Surrogate-model predictions

compound & functional & W$_{sep}$ [J/m^2] \\
\hline
RuAs$_{2}$(101) covered by CdSnAs$_{2}$(100) & estimated r2SCAN+rVV10 & 1.4 \\